# Neural-network predictions (not calculations)

La4AlTe4P (Cmcm, orthorhombic) by ML-r²SCAN+rVV10 -> enthalpy of formation -1.63 eV atom⁻¹
BaAg2Se2 (C2/c, monoclinic) by ML-hybrid DFT (HSE06) -> enthalpy of formation -1.02 eV atom⁻¹
Cd4Ru7Ge6 (Im-3m, cubic) by ML-DFT (r2SCAN) -> enthalpy of formation -0.08 eV atom⁻¹
NdIr2Ge2 (P4/nmm, tetragonal) by ML-DFT (r2SCAN) -> enthalpy of formation -0.84 eV atom⁻¹
Ni8Fe2O5(PO4)4 (C2/m, monoclinic) by ML-r²SCAN+U -> enthalpy of formation -1.87 eV atom⁻¹
Y2Ni5Co12 (R-3m, rhombohedral) by ML-DFT (r2SCAN) -> enthalpy of formation -0.09 eV atom⁻¹
SmBeB2 (P63/mmc, hexagonal) by ML-DFT (r2SCAN) -> enthalpy of formation -0.40 eV atom⁻¹
Ti2NiPdGe2 (Pm) by ML-DFT (r2SCAN) -> enthalpy of formation -0.70 eV atom⁻¹